Estimates, from a fitted model

Columns: ML-estimated band gap [electronvolts]; ML-estimated elastic modulus [GPa]; ML-estimated maximum zone-centre phonon frequency [meV]; ML-estimated heat conductivity [W/(cm K)]; ML-estimated characteristic Debye temperature [kelvin]
Ag3SBr0.77I0.23 [Pm-3m] is 1.05 29.0 35.0 0.00263 141
C3N2 is 4.59 47.8 244 0.329 447
Mg0.99La0.01O is 7.48 301 54.7 0.325 913
RbSrNdSe3 [Pnma] is 2.94 52 22.7 0.0155 207
Eu2W2.7S0.3O12 is 3.57 109 132 0.0326 325
AgBiP2Se5.95S0.05 is 1.40 34.7 58.0 0.0112 169
MnTlSb3S6 is 1.38 36.3 41.9 0.0080 192
Cs2NaBiBr6 is 2.63 22.0 22.2 0.00309 136